Within ML-r²SCAN+rVV10, TiO2-La2O3-SrO glass (molar ratio 61.9:29:9) (remark: a learned potential made the glass) is found to have a formation energy of -3.58 eV/atom. Within ML-r²SCAN+rVV10, Si0.58B0.24Ba0.18O1.22N0.32 glass (remark: a learned potential made the glass) is found to have a formation energy of -2.54 eV/atom. glassy Co71B18Mo11 was studied in ML-r2SCAN (remark: a learned potential made the glass), where its formation energy equals 0.08 eV/atom. Within ML-r²SCAN+rVV10, amorphous Zr73Sc16Y11 oxynitride with 14% N (remark: a learned potential made the glass) is found to have a formation energy of -3.41 eV/atom. amorphous Sn51Ti30In19 oxide was studied in ML-r²SCAN+rVV10 (remark: a learned potential made the glass), where its formation energy equals -2.24 eV/atom. Within ML-r²SCAN+rVV10, Te61In30Si9 glass (remark: a learned potential made the glass) is found to have a formation energy of -0.21 eV/atom. amorphous Ni63B17Si20 was studied in ML-r2SCAN (remark: a learned potential made the glass), where its formation energy equals -0.30 eV/atom. Y0.33Si0.29La0.28Al0.1O0.66N0.66 glass was studied in ML-r²SCAN+rVV10 (remark: a learned potential made the glass), where its formation energy equals -2.52 eV/atom.